Estimated by a model fitted to DFT

monoclinic La2Si2O7(011) with a cubic LaMg(110) overlayer / estimated r²SCAN+rVV10 (remark: this method failed a lab check: work of separation) / work of separation per unit area: 1.48 J m⁻²
trigonal Te(10-10) with a SiO2(100) (I-42d) overlayer / estimated r²SCAN+rVV10 / work of separation per unit area: 1.03 J m⁻²
trigonal CaZn2As2(0001) with a tetragonal Ta5Ge3(110) overlayer / estimated r²SCAN+rVV10 (remark: this method failed a lab check: work of separation) / work of separation per unit area: 2.21 J m⁻²
orthorhombic YSi(001) with a tetragonal RuO2(101) overlayer / estimated r²SCAN+rVV10 / work of separation per unit area: 3.26 J m⁻²
cubic CdSe(110) with a monoclinic ScNbO4(110) overlayer / estimated r²SCAN+rVV10 / work of separation per unit area: 0.46 J m⁻²
cubic Ca2Nb2O7(110) with an orthorhombic Rh2O3(001) overlayer / estimated r²SCAN+rVV10 / work of separation per unit area: 1.03 J m⁻²
cubic GaAs(110) with a cubic ScAl3(111) overlayer / estimated r²SCAN+rVV10 (remark: this method failed a lab check: work of separation) / work of separation per unit area: 1.43 J m⁻²
orthorhombic YF3(101) with a cubic Ag(111) overlayer / estimated r²SCAN+rVV10 (remark: this method failed a lab check: work of separation) / work of separation per unit area: 0.38 J m⁻²
cubic SrO(100) with a cubic TbZn(111) overlayer / estimated r²SCAN+rVV10 (remark: this method failed a lab check: work of separation) / work of separation per unit area: 1.23 J m⁻²
Pnma K2SO4(100) on R-3 La4Ti3O12(0001) / estimated r²SCAN+rVV10 / work of separation per unit area: 0.86 J m⁻²
cubic MgO(100) with a rhombohedral Pt2Te3(0001) overlayer / estimated r²SCAN+rVV10 (remark: this method failed a lab check: work of separation) / work of separation per unit area: 0.34 J m⁻²
hexagonal Hf(10-10) with an orthorhombic Cu3Ge(001) overlayer / estimated r²SCAN+rVV10 / work of separation per unit area: 3.56 J m⁻²